ML-r2SCAN predicts that crystalline NbTiN$_{2}$ in contact with Al$_{2}$O$_{3}$, interfacial oxygen 7 nm⁻² (remark: a learned potential made the glass) has an unrelaxed W$_{sep}$ of 3.87 J/m^2.

an ML model of the study of a defect (r2SCAN, against HSE06's band edges) gives a Hg-for-Ga substitution in tetragonal copper zinc gallium telluride (CuZn$_{2}$GaTe$_{4}$) in No. 121 (remark: further charges may be stable) a defect formation energy for a midgap Fermi level, minimized over the allowed atomic chemical potentials of -0.03 eV.